Output of a DFT surrogate for real and hypothetical materials (not simulated directly):

ML-r2SCAN+rVV10 run on tetragonal Sc3Si6N11 in P4bm, No. 100 finished: mh = 1.5 m0